Surrogate-model predictions

A nearest-neighbor pair of substitutional magnesium on the boron sublattice and iron substituting for boron in h-BN [P63/mmc] was studied in ML-estimated HSE06 (remark: shallow levels aren't counted), where its transition level below conduction band (+1/0) equals 4.43 eV. Within surrogate r2SCAN, interstitially diffusing Mo, q = +2 in rutile TiO2 is found to have a kinetic barrier to long-range diffusion of 1.65 eV. Within ML-predicted HSE06, the Hf_Si-Na_Si complex in zircon, ZrSiO4 is found to have an energy lowering upon pairing, Hf_Si(0) + Na_Si(-1) → Hf_Si–Na_Si(-1) of 0.43 eV. C_int in charge state +2 in BAs [F-43m] (zinc-blende) was studied in estimated r2SCAN, where its long-range migration barrier equals 1.17 eV. Within estimated HSE06, a single Ga atom replacing O and a single Mg atom replacing Zn side by side in wurtzite ZnO [P63mc] is found to have a pair binding energy for a Fermi level at the valence band's top of 0.04 eV. Within surrogate r2SCAN, W on interstitial sites with charge +6 in InP [F-43m] (zinc-blende) is found to have an energy barrier for diffusion (excluding formation) of 2.58 eV. A complex of a P_C substitution and an O_i interstitial in C [Fd-3m] was studied in surrogate HSE06 (remark: shallow levels aren't counted), where its position of the +1/-1 level above the VBM equals 2.57 eV. Within ML-estimated HSE06, the Cl_i defect and Mg substituting for Ge side by side in quartz-type GeO2 is found to have a complex binding energy for total charge 0 of 2.27 eV. Within ML-HSE06, the In_Si-S_Ge pair in SiGe, ordered as zinc blende (the real alloy is random) is found to have a binding energy, neutral complex from neutral partners of 1.81 eV. Ba substituting for Hf adjacent to the Be_Hf substitutional defect in baddeleyite-type HfO2 was studied in ML-predicted HSE06, where its binding energy (positive if they attract) (between neutral defects) equals 2.59 eV. Within ML-predicted HSE06, As at a site normally held by Ga adjacent to As occupying one N site in wurtzite GaN is found to have a neutral complex dissociation energy of 0.79 eV. The Li_Be-N_O pair in wurtzite BeO was studied in surrogate HSE06, where its binding energy of the neutral pair equals 1.74 eV. A complex of a manganese atom occupying an aluminum site and tungsten replacing an aluminum atom in wurtzite AlN was studied in estimated HSE06 (remark: shallow levels aren't counted), where its transition level above valence band (0/-1) equals 4.28 eV. A nearest-neighbor pair of sulfur on the oxygen site and a fluorine atom occupying an oxygen site in crystalline InGaZnO4, with Ga and Zn ordered in rows was studied in ML-estimated HSE06 (remark: shallow levels aren't counted), where its ε(+5/+3) measured down from the conduction band edge equals 2.75 eV. Within ML-r2SCAN, the interstitial Cr atom, q = +2 in germanium is found to have a hopping barrier for long-range diffusion of 0.52 eV. Within ML-HSE06, Au in place of one Si atom paired with Pd at a Si site in c-Si is found to have a neutral complex dissociation energy of 1.51 eV.